The numbers that follow are not calculations or measurements: all are machine-learned estimates of what the specified method would give. Some random noise has been added.

Q: What is the ML-estimated HSE06 binding energy (neutral defects, isolated defects minus complex) for Li substituting for La paired with Si substituting for O in A-lanthanum sesquioxide? A: 3.9 eV.
At the ML-estimated HSE06 level, the association energy (isolated defects minus complex) for neutral defects for bismuth substituting for zinc neighboring hydrogen substituting for oxygen (Bi_Zn–H_O) in monoclinic ZnGaInO4 (P2/m, No. 10, ordered alloy) is 1.9 eV.
If ML-estimated HSE06 is used for a pair made of a gold interstitial and a missing nitrogen atom (Au_{i}–v_{N}) in sinoite (disilicon dinitride oxide), the resulting Eb for neutral defects (positive if bound) is 4.1 eV.
In this work, the binding energy of the complex (isolated defects minus complex) for neutral pair from neutral constituents for the chlorine–lithium complex (Cl_O–Li_Sc) in cubic scandia (#206) at the ML-estimated HSE06 level is 5.6 eV.
What does ML-estimated HSE06 give for the binding energy of the complex for neutral pair from neutral constituents (> 0 is attractive) of the In-B pair (In_Sr–B_Ti) in tetragonal strontium titanium trioxide (I4/mcm)? 2.96 eV.
The ML-estimated HSE06 functional places the complex binding energy for neutral defects (positive if bound) for a pair made of a sulfur dopant on a fluorine site and a sodium dopant on a calcium site in fluorite CaF₂ at 2.5 eV.
For a system consisting of Cu on Y's site next to Hf on Y's site in cubic Y2O3 (Ia-3), the ML-estimated HSE06 association energy for neutral defects (positive means attraction) is about 4.19 eV.
Property: association energy (neutral defects, isolated defects minus complex); system: the Ag_{Zn}–Fe_{Zn} pair in cubic zinc monosulfide; ML-estimated HSE06 value: 3.6 eV.
The association energy for neutral pair from neutral constituents (isolated defects minus complex) obtained with ML-estimated HSE06 for C on O's site next to interstitial Ti in wurtzite ZnO (P63mc) is 4.18 eV.
Density functional theory with ML-estimated HSE06 puts the pairing energy for neutral pair from neutral constituents (positive if bound) for Fe on Si's site next to Ru on Zr's site in ZrSiO4 (I41/amd) at 1.0 eV.
Here the pairing energy (isolated neutral defects minus neutral pair, positive if bound) for hydrogen substituting for S paired with an added scandium atom on top of the layer at nearest-neighbour distance in monolayer tungsten disulfide is given by ML-estimated HSE06 as about 2.8 eV.
Density functional theory with ML-estimated HSE06 puts the pair binding energy (neutral charge states, negative if unbound) for one arsenic atom in place of a host S atom and platinum at a site normally held by Mo on neighbouring sites in monolayer molybdenum disulfide at about 1.3 eV.
